F-43m ThNiSn(100) on R-3c Co2O3(10-11)
functional: ML-r²SCAN+rVV10 with HSE06 band edges
valence offset (film less substrate): 2.08 eV

Sr2ZrO4 (Pbam), (011) surface, from the bulk band edges
functional: ML-r²SCAN+rVV10
ionization potential: 4.45 eV

(010) CaLa2O6Zr surface (P2_1/c, #14), from the bulk band edges
functional: ML-DFT-r2SCAN
ionization potential: 5.96 eV

largely disordered TiZr electrode on amorphous SiO2
functional: ML-DFT-r2SCAN
remark: a learned potential made the glass; this method failed a lab check
effective work function: 3.56 eV

Ba3O7Ti2 (I4/mmm, #139), barium diffusing interstitially, ion charge: 2, path: the easiest
functional: ML-HSE06 on a learned potential's paths
migration barrier: 0.90 eV

HfNbSe2 (P-6m2, #187)
functional: ML-DFT-r2SCAN
formation energy: -1.02 eV/atom

(001) O8SnTi3 surface (Immm, #71)
functional: an ML model of the study of adsorption in HSE06 (starting from r²SCAN's structures)
adsorption energy of H by HSE06: -0.52 eV

Ag3Au6Cu4In3Sn2 (Cmcm, #63)
functional: ML-DFT-r2SCAN
remark: without LO-TO splitting
highest zone-center phonon: 197 cm-1

(001) CoLaRuSi2 surface (I-4m2, #119)
functional: ML-DFT-r2SCAN
work function: 1.89 eV

I8K6RbTl (I4/mmm, #139)
functional: ML-DFT-HSE06
electronic permittivity: 3.06

interface between Pd (001) and rutile-structured ZnF2 (100)
functional: ML-r²SCAN+rVV10
remark: this method failed a lab check
work of separation: 0.66 J/m²

CdO4Sr2 (I4/mmm, #139), Cd and Sr on each other's sites, charge: 0
functional: ML-r²SCAN+U
energy to exchange two nearby atoms: 1.62 eV

Hf26.4Y8.3O65.3 glass
functional: ML-r²SCAN+rVV10
remark: a learned potential made the glass
Young's modulus: 141 GPa

CdZnSi2As4 (I-4)
functional: ML-DFT-r2SCAN
hole mass: 0.37 m_e

Y5MgSb4 (I4/m), (100) surface
functional: ML-DFT-r2SCAN
work function: 3.60 eV

(0001) corundum-type Mg4Nb2O9 surface
functional: an ML model of the study of adsorption in HSE06 (starting from r²SCAN's structures)
adsorption energy of H by HSE06: 1.49 eV

CaGe2Ni4Y (P-6m2, #187)
functional: ML-DFT-r2SCAN
bulk modulus: 96 GPa

Cs4CuF17NiY2 (P2_12_12_1, #19)
functional: ML-DFT-r2SCAN
remark: without LO-TO splitting
highest zone-center phonon: 621 cm-1

Ca3Ga2P4 (C2/c, #15), phosphorus self-interstitial
functional: ML-r²SCAN with HSE06 band edges
remark: further charges may be stable
transition level above valence band (0/-1): 0.51 eV

AsBrLi6O5 (F-43m, #216), vacancy on the bromine sublattice, in the growth that favours it most
functional: ML-r²SCAN with HSE06 band edges
remark: further charges may be stable
formation energy with Fermi level in mid gap: 0.70 eV

Sn25.9Sr6.3P2.8O65 glass
functional: ML-DFT-r2SCAN
remark: a learned potential made the glass
static dielectric constant: 13.3

Mg8ZnIn5 (I-4), (110) surface
functional: ML-DFT-r2SCAN
surface energy: 0.59 J/m2

Rh3Te2 on AlN(0001)
functional: ML-r²SCAN with HSE06 band edges
remark: this method failed a lab check
electron barrier: 2.19 eV

amorphous La56Si24Al20 oxide
functional: ML-DFT-r2SCAN
remark: a learned potential made the glass
estimated gap with tail states: 4.32 eV